Approximate values from a learned model:

ML-r2SCAN predicts that a neutral Fe vacancy in ScMnFe10Co6Ag6 [R3m] (Fe-rich) has a formation energy of 1.1 eV.
ML-r2SCAN predicts that a neutral N-site vacancy in NbTi4N5 [Cm] (under nitrogen-rich conditions) has a formation energy of 2.4 eV.
ML-r2SCAN gives a neutral Sc-site vacancy in Sc4Fe7Si [P-3m1] (under scandium-rich conditions) a formation energy of 3.1 eV.
ML-r2SCAN gives a neutral Si-site vacancy in Sr5Si3 [I4/mcm] (under silicon-rich conditions) a formation energy of 1.7 eV.